# Machine-learning estimates for materials that may not exist (not calculations)

a-Cu56N44
functional: ML-r2SCAN
remark: a learned potential made the glass
dens.: 5.48 g/cm^3

Zr22Ir60Ni18 amorphous alloy
functional: ML-r2SCAN
remark: a learned potential made the glass
dens.: 14.44 g/cm^3

amorphous 92.5SnO2-7.5In2O3 (mol%)
functional: ML-r2SCAN+rVV10
remark: a learned potential made the glass
dens.: 6.62 g/cm^3

amorphous Hf52Ta30La18 oxide
functional: ML-r2SCAN+rVV10
remark: a learned potential made the glass
dens.: 8.42 g/cm^3